MoZr$_5$N$_6$ (C2/m, monoclinic) by ML-r2SCAN => single-crystal elastic constant C11 448 GPa
Sn$_3$RaS$_6$ (P2$_1$/m, monoclinic) by ML-r2SCAN+rVV10 => single-crystal elastic constant C11 71 GPa
Ir3B (Pbcm) by ML-r2SCAN => current spin polarisation P 6 %
Sn$_4$Fe$_3$V$_3$ (P4/mmm, tetragonal) by ML-r2SCAN => figure of merit ρλ along the optimal transport axis 18 ×10⁻¹⁶ Ω m²
film of Th(110) on ScF$_3$(110) by ML-r2SCAN+rVV10 => interface dipole potential step ΔV -2.0 eV
Lu2O2Se (P63/mmc) by ML-r2SCAN + spin-orbit coupling => linear spin-splitting coefficient of the conduction band 0.000 eV Å
La2BaCrSe5 (Ima2) by ML-r2SCAN shifted to the HSE06 gap => birefringence at 589 nm 0.3
cubic Fr4SrHg3F12 (Im-3m, #229) by ML-r2SCAN shifted to the HSE06 gap => Abbe value 43
Pr4Sc2Mn3N9 (P-1) by ML-r2SCAN => resistivity–mean free path product along the worst axis 223 ×10⁻¹⁶ Ω m²
BaCa$_2$Ge$_2$OS$_6$ (P$\bar{4}$2$_1$m, tetragonal) by ML-r2SCAN => electron-polaron binding energy E$_b$ 62 meV
Pd(111)–MoSi$_2$(101) interface by ML-r2SCAN+rVV10 => equilibrium interface separation d$_{eq}$ 1.7 Å
Al$_{16}$Ni$_7$Hf$_6$ (Fm$\bar{3}$m, cubic) by ML-r2SCAN => bulk resistivity × electron mean free path 31 ×10⁻¹⁶ Ω m²